| formula | space group | system | method | remark | result |
|---|---|---|---|---|---|
| TiFeNiAgO5 | Pmn21 | - | ML-r²SCAN+U+rVV10 | - | hole effective mass m_p* 3.4 mₑ |
| LaRh3 on Ge(111) | - | - | ML-r²SCAN with HSE06 band edges | this method failed a lab check | barrier height Φ_Bn 0.60 eV |
| Mg4Nb2WO12 | R3m | - | ML-r2SCAN | - | high-frequency dielectric constant 4.53 |
| amorphous GaGeTeSe (atomic ratio Ga:Ge:Te:Se = 19:12:59:10) | - | - | ML-r²SCAN+D3 | a learned potential made the glass | formation energy -0.13 eV per atom |
| C17H15N3 | P-1 | - | ML-r²SCAN+rVV10 | - | predicted bandgap 2.51 eV |
| LiCN (lithium cyanide) | Cmcm | - | ML-r2SCAN | - | K_0 55 GPa |
| Co3Zr2Si | P63/mmc | (11-22) face | ML-r2SCAN | - | specific surface energy 2.29 J/m2 |
| Mo3W2Ta4 | I4/mmm | (1 1 0) face | ML-r2SCAN | - | work function φ 4.73 eV |